crystal & space group & functional & total infrared intensity [km/mol] \\
\hline
Ra2InIrO6 & C2/m & ML-PBEsol+U & 8977 \\
Ge5 Mn2 Mo3 O25 Sr5 & Pc & ML-r2SCAN+U and HSE06 & 28356 \\
PbCo(MoO4)2 & P-1 & ML-r2SCAN+U and HSE06 & 11687 \\
CsGeKF6 & P-31c & ML-r²SCAN & 1702 \\
Bi1 Br3 Hg2 O3 S1 & Cmc21 & ML-r2SCAN+rVV10 and r2SCAN & 4846 \\
C4H7LiO2 & P21/c & ML-r2SCAN+rVV10 and r2SCAN & 2483 \\
Mn2 S8 Zr3 & C2/m & ML-r2SCAN+rVV10 and r2SCAN & 9176 \\
Ga1 O3 Y1 & Pnma & ML-GGA-PBEsol & 4167 \\
Be1 Hg1 Se2 & P4212 & ML-r²SCAN & 1447 \\
K1 Lu1 Te2 & R-3m & ML-r2SCAN+rVV10 and r2SCAN & 598 \\
C10H14N2O3 & P-1 & ML-r²SCAN & 9893 \\
O33 S1 Ta12 & C2 & ML-r²SCAN & 48618 \\
H16 Li4 Ru2 Se10 Si10 & P-1 & ML-r2SCAN+rVV10 and r2SCAN & 6124 \\
Cs2SeBr6 & Fm-3m & ML-r2SCAN+rVV10 and r2SCAN & 946 \\
Cr1 Gd1 O3 & Pnma & ML-r2SCAN+U and HSE06 & 4479 \\
Br20 Sn1 Sr3 Tl6 Zn3 & P21 & ML-r2SCAN+rVV10 and r2SCAN & 2794 \\